Estimates, from a fitted model

Columns: ML-estimated enthalpy of formation from the elements [eV/atom]; ML-estimated atomic volume Ω [Å³/atom]
Fe₁.₀₉₁Al₁.₆₅₈Th₀.₂₅O₄ | -2.93 10.04
Ca₄N₄Th | -1.27 17.57
UCuO₄ | -2.48 12.98
HoTh₆As₈P | -1.51 24.8
plutonium dihydride (PuH₂) | -0.61 12.56
Ta3Po2Pd2 | -0.27 20.7
Y₂.₉₇Th₀.₀₃Fe₅O₁₂ | -2.60 11.87
strontium plutonate (SrPuO₃) | -3.45 15.48
UIn | -0.17 25.5
U₁.₅Ti₁.₅O₆ | -3.53 12.50
ThP2O7 | -3.10 14.49
neptunium pentachloride (NpCl₅) | -1.77 28.1
actinium iodide (AcI₃) | -1.88 40.7
NpF5 | -3.51 15.16
SrLaUHO₅ | -3.22 14.06
LaAm₄Te₅ | -1.66 31.3
ThRu3 | -0.18 17.48
CaO₄U | -3.44 13.30
neptunium disilicide (NpSi₂) | -0.46 18.50
UTe₂O₆ | -2.01 15.54
Np₉Co₃S₂₂ | -1.58 20.4
USeS₅ (P2₁/m, #11) | -0.80 24.5